Learned estimates of DFT results for real and hypothetical materials.

Formula & Symmetry & System & Theory & Remark & Result \\
\hline
Ni2VTe2Se & P21/m & - & ML-HSE06 & - & estimated VBM–CBM gap 0.0 eV \\
ScRh2Sb & #225 & neutral Sb vacancy (V_Sb), antimony chemical potential at its upper limit & ML-r²SCAN+rVV10 & - & formation enthalpy 1.8 eV \\
TlK3Sn2Cl8 & #1 & - & ML-r2SCAN & - & K_0 12 GPa \\
TaIrSe4 & #8 & - & ML-r²SCAN and r²SCAN+rVV10 & - & electronic contribution to the dielectric constant 13 \\
amorphous Fe76B18Co6 & - & - & ML-r2SCAN & a learned potential made the glass & formation energy 0.0 eV atom⁻¹ \\
Rb2Zn2AsP & #187 & (11-20) face & ML-r2SCAN & - & ionization potential 3.4 eV \\
Pbam PbZrO3(001) on P4mm BaTiO3(210) & - & - & ML-r²SCAN+rVV10 with HSE06 band edges & - & VBO (PbZrO3 relative to BaTiO3) 0.4 eV \\
fcc gold & - & Bi in dilute solid solution & ML-r2SCAN & - & heat of solution ΔH_sol from the pure element 0.7 eV \\